ML estimates for possibly hypothetical materials (not calculations)

[ML-r²SCAN+rVV10] amorphous Sn23Te18Se59 (at.%) (remark: a learned potential made the glass): mean coordination = 2.8
[ML-DFT-r2SCAN] Sc3CoIn3Sn2 (P-62m, no. 189): resistivity times mean free path along worst axis = 37.0 ×10⁻¹⁶ Ω m²
[ML-r²SCAN+rVV10] Mg3Al2Ga4Se12 (I-4, no. 82), absolute temperature 300 K: frequency below which heat is carried (50%) = 35.0 cm-1
[ML-DFT-r2SCAN] Ca2ZnO3 (Cmc2_1, no. 36): vibrational free energy (200 K) = 44.7 meV/atom
[ML-DFT-HSE06] Mg6V2Te7Se3(10-10) surface (P3m1, no. 156), from the bulk band edges: electron affinity = 4.48 eV
[ML-DFT-r2SCAN] NaUOsO6 (Imma, no. 74): largest spin moment within a sphere = 1.09 μB
[ML-DFT-r2SCAN] SrRh4As (P4/nbm): states at Fermi level = 0.79 per eV per atom
[ML-DFT-r2SCAN] BaSr3Hf2Zr2O12 (P2_12_12_1, no. 19): electron polaron mass = 1.44 m_e
[ML-r²SCAN+rVV10] Ca3PI3 (Pm-3m): estimated least direct gap = 2.06 eV
[ML-r²SCAN+rVV10] Rb2MnS2 (Ibam, no. 72), absolute temperature 300 K: lattice thermal conductivity = 1.42 W/(m K)
[ML-DFT-HSE06] Ca(IO3)2 (Ia-3, no. 206): birefringence = 0.016
[ML-r²SCAN with HSE06 band edges] CaOS (Cmce, no. 64), vacancy on the O sublattice (VO), optimal growth conditions for forming the defect (remark: further charges may be stable): formation energy with Fermi level at valence band top (charge +1) = 1.54 eV